compound, symmetry, system, functional, remark, result
BaYFeSnO6, "Pc, #7", -, ML-r2SCAN, -, modulus of elasticity in shear 75 GPa
MnGa2CuTe4, "Cc, #9", native Mn interstitial (Mn(i)), ML-HSE06, further charges may be stable, (+1/0) CTL above the VBM 1.0 eV